Machine-learning estimates, not calculations

Within estimated r2SCAN, Cl(i) in the +3 charge state in hafnon, HfSiO4 is found to have a long-range migration barrier of 1.13 eV.
F at a C site beside B at a C site in 4H-SiC was studied in ML-estimated HSE06 (remark: shallow levels aren't counted), where its energy of the +2/0 transition above the valence band top equals 1.41 eV.
Within ML-predicted HSE06, the 1NN complex of an interstitial Cu atom with O at a site normally held by Si in silicon is found to have a stabilization energy of the pair in O_Si(0) + Cu_i(+1) → O_Si–Cu_i(+1) of 1.06 eV.
The Mo_Al-N_i complex in w-AlN was studied in surrogate HSE06 (remark: shallow levels aren't counted), where its 0/-1 charge-state transition energy above the VBM equals 4.09 eV.
A C atom at an interstitial site paired with a Li interstitial in monoclinic HfO2 (P21/c) was studied in ML-HSE06, where its association energy for C_i(-3) + Li_i(+1) → C_i–Li_i(-2) equals 1.52 eV.
The Fe_Al-Sr_Al complex in alpha-Al2O3 (R-3c) was studied in ML-predicted HSE06 (remark: shallow levels aren't counted), where its transition level below conduction band (+1/0) equals 7.04 eV.
Within ML-HSE06, Li at a site normally held by Si and one Cu atom in an interstitial position on neighbouring sites in low quartz (SiO2) is found to have an energy lowering upon pairing, Li_Si(-2) + Cu_i(+1) → Li_Si–Cu_i(-1) of 3.93 eV.
Within ML-HSE06, the first-neighbour pair formed by a single Sc atom replacing Zr and Ni at an interstitial site in monoclinic ZrO2 (remark: shallow levels aren't counted) is found to have a transition level above valence band (+2/+1) of 1.18 eV.
B on C's site next to a vacancy of C in diamond was studied in ML-estimated HSE06, where its neutral-state association energy equals 3.88 eV.
Within estimated HSE06, Nb on the Zn sublattice as a nearest neighbour of the Ga_Zn substitutional defect in B4 ZnO (remark: shallow levels aren't counted) is found to have a E(+3/+2) − E_VBM of 1.6 eV.
Ge on Ga's site next to interstitial Li in wurtzite GaN was studied in ML-estimated HSE06, where its binding energy (positive if they attract) (between neutral defects) equals -0.47 eV.
F on O's site next to interstitial F in HfZrO4 (Pc) (an ordered alloy) was studied in ML-HSE06 (remark: shallow levels aren't counted), where its transition level above valence band (0/-2) equals 5.25 eV.
Within ML-estimated HSE06, Nb on the La sublattice and a vacant O site on neighbouring sites in hexagonal La2O3 is found to have a binding energy evaluated at mid-gap of 0.19 eV.
A complex of aluminum substituting for gallium and niobium in place of one gallium atom in beta-Ga2O3 was studied in ML-HSE06, where its binding energy (positive if they attract) (between neutral defects) equals 0.01 eV.
Within ML-predicted r2SCAN, interstitial F diffusion in TiO2 (I41/amd) (anatase, charge -1) is found to have a migration enthalpy of 0.56 eV.
Within ML-estimated HSE06, a single Ca atom replacing La and P on the Al sublattice on neighbouring sites in rhombohedral LaAlO3 (remark: shallow levels aren't counted) is found to have a ε(+1/-1) above the valence band maximum of 4.55 eV.